Calculated results with some random noise added

A single As atom replacing Ge as a nearest neighbour of the F-on-O substitution in rutile GeO2 was studied in approximate HSE06, where its binding energy of the neutral pair equals 2.02 eV.
Within approximate HSE06, the 1NN complex of F at an interstitial site with one As atom in place of a host Si atom in diamond cubic Si is found to have a binding energy (positive if they attract) (Fermi level at the valence band's top) of -0.01 eV.
Within approximate r2SCAN, the +1 state of mobile interstitial Na in HfO2 (monoclinic) is found to have a migration energy (within the (-1 0 2) plane) of 2.65 eV.
Within approximate HSE06, a vanadium-for-Si substitution complexed with an Al-for-Si substitution in 4H-silicon carbide is found to have a binding energy (positive if they attract) (Al_Si(-1) + vanadium_Si(0) → Al_Si–vanadium_Si(-1)) of -0.19 eV.
As on N's site next to interstitial F in wurtzite GaN in P63mc was studied in approximate HSE06 (remark: As_N–F_i can rearrange into a lower defect; F_i can rearrange into a lower defect), where its neutral complex dissociation energy equals 1.03 eV.
Within approximate r2SCAN, O_i carrying total charge 0 in CdTe (zinc-blende) is found to have a migration barrier (in all three dimensions) of 0.77 eV.
A Sr_Hf substitution beside a gallium atom occupying a hafnium site in HfZrO4 in Pc (an ordered alloy) was studied in approximate HSE06 (remark: the host may rearrange around Ga_Hf–Sr_Hf(0)), where its energy lowering upon pairing, Ga_Hf(0) + Sr_Hf(0) → Ga_Hf–Sr_Hf(0) equals 1.67 eV.
Within approximate HSE06, aluminum at a silicon site paired with a Na_i interstitial in α-quartz SiO2 in P3221 is found to have a binding energy (positive if they attract) (between neutral defects) of 7.4 eV.
The nearest-neighbour pair of the O-on-C substitution and Mg substituting for C in C in Fd-3m was studied in approximate HSE06, where its binding energy (attraction positive) for Mg_C(0) + O_C(+1) → Mg_C–O_C(+1) equals 5.36 eV.
The nearest-neighbour pair of a single Al vacancy and Zn substituting for Al in α-Al2O3 in R-3c was studied in approximate HSE06 (remark: Zn_Al–v_Al(+1) can rearrange into a lower defect; Zn_Al–v_Al can rearrange into a lower defect; the host may rearrange around v_Al(+1); v_Al can rearrange into a lower defect), where its energy gain upon Zn_Al(0) + v_Al(+1) → Zn_Al–v_Al(+1) equals -0.2 eV.
The 1NN complex of N occupying one O site with Al occupying one Ga site in monoclinic Ga2O3 was studied in approximate HSE06, where its location of ε(+1/0) above the valence band edge equals 1.7 eV.
S on the N site beside Mg on the Al site in wurtzite AlN in P63mc was studied in approximate HSE06, where its energy gain upon Mg_Al(0) + S_N(+1) → Mg_Al–S_N(+1) equals 0.32 eV.